According to ML-r2SCAN+D3, non-crystalline germanium-tellurium-selenium (42 at.% Ge, 12 at.% Te and 46 at.% Se) (remark: a learned potential made the glass) has an estimated gap without tail states of 1.38 eV.
According to ML-hybrid DFT (HSE06), non-crystalline Si14.2Sc10.5Ta9.4Al2.2O49N14.6 (remark: a learned potential made the glass) has an estimated gap with tail states of 3.96 eV.
According to ML-DFT (r2SCAN), amorphous Si65La27Sr8 oxynitride with 34% N (remark: a learned potential made the glass) has an estimated gap with tail states of 3.29 eV.
According to ML-hybrid DFT (HSE06), non-crystalline Si26.1Y8.7O65.2 (remark: a learned potential made the glass) has an estimated gap with tail states of 5.89 eV.
According to ML-hybrid DFT (HSE06), amorphous Y53Si35Mg12 oxynitride with 35% N (remark: a learned potential made the glass) has an estimated gap with tail states of 3.99 eV.
According to ML-hybrid DFT (HSE06), non-crystalline gallium-germanium-tellurium-selenium (11 at.% Ga, 35 at.% Ge, 17 at.% Te and 37 at.% Se) (remark: a learned potential made the glass) has an estimated gap without tail states of 1.73 eV.
According to ML-hybrid DFT (HSE06), non-crystalline germanium-arsenic-sulfur (25 at.% Ge, 16 at.% As and 59 at.% S) (remark: a learned potential made the glass) has an estimated gap without tail states of 2.73 eV.
At the ML-hybrid DFT (HSE06) level, non-crystalline Si18.8Sc14.1Ta3.2O58.2N5.8 (remark: a learned potential made the glass) shows an estimated gap with tail states of 4.69 eV.
At the ML-hybrid DFT (HSE06) level, non-crystalline Si16.6Al12.2Ti10.6O36.4N24.2 (remark: a learned potential made the glass) shows an estimated gap with tail states of 3.04 eV.
According to ML-hybrid DFT (HSE06), amorphous Si19As8S64Te9 (remark: a learned potential made the glass) has an estimated gap without tail states of 2.75 eV.
At the ML-hybrid DFT (HSE06) level, non-crystalline Si20.4Mg6.9Ti4.7Sc4.4O63.6 (remark: a learned potential made the glass) shows an estimated gap with tail states of 4.63 eV.
According to ML-hybrid DFT (HSE06), non-crystalline Si15.8Al11.3Sr7.5Ti3O62.3 (remark: a learned potential made the glass) has an estimated gap with tail states of 4.84 eV.
At the ML-hybrid DFT (HSE06) level, non-crystalline Si21.4Y10.9Ti5.3O48.1N14.4 (remark: a learned potential made the glass) shows an estimated gap with tail states of 3.56 eV.
At the ML-hybrid DFT (HSE06) level, non-crystalline Ga31.2Al12.7O36.4N19.6 (remark: a learned potential made the glass) shows an estimated gap with tail states of 3.31 eV.
According to ML-r2SCAN+D3, non-crystalline arsenic-sulfur (6 at.% As and 94 at.% S) (remark: a learned potential made the glass) has an estimated gap without tail states of 2.49 eV.
At the ML-hybrid DFT (HSE06) level, non-crystalline magnesium-arsenic-selenium-sulfur (13 at.% Mg, 32 at.% As, 41 at.% Se and 14 at.% S) (remark: a learned potential made the glass) shows an estimated gap without tail states of 2.41 eV.
According to ML-DFT (r2SCAN), non-crystalline Mg24.1Al14.9Si4.8O56.1 (remark: a learned potential made the glass) has an estimated gap with tail states of 3.77 eV.
At the ML-hybrid DFT (HSE06) level, amorphous Al48Mn25Ti20Si7 oxide (remark: a learned potential made the glass) shows an estimated gap with tail states of 4.03 eV.
According to ML-hybrid DFT (HSE06), non-crystalline Si21.3Mg18.1O60.6 (remark: a learned potential made the glass) has an estimated gap with tail states of 5.42 eV.
At the ML-hybrid DFT (HSE06) level, non-crystalline gallium-antimony-selenium-sulfur (8 at.% Ga, 10 at.% Sb, 54 at.% Se and 28 at.% S) (remark: a learned potential made the glass) shows an estimated gap without tail states of 1.78 eV.
At the ML-hybrid DFT (HSE06) level, amorphous Ge22As36Se35Sb7 (remark: a learned potential made the glass) shows an estimated gap without tail states of 1.76 eV.
At the ML-hybrid DFT (HSE06) level, melt-quenched amorphous Si0.78Al0.13Y0.09O1.89 (remark: a learned potential made the glass) shows an estimated gap with tail states of 6.00 eV.
According to ML-DFT (r2SCAN), non-crystalline Ta15.4Te15.4O69.2 (remark: a learned potential made the glass) has an estimated gap with tail states of 2.86 eV.
According to ML-r2SCAN+D3, non-crystalline arsenic-selenium-sulfur (28 at.% As, 55 at.% Se and 17 at.% S) (remark: a learned potential made the glass) has an estimated gap without tail states of 1.71 eV.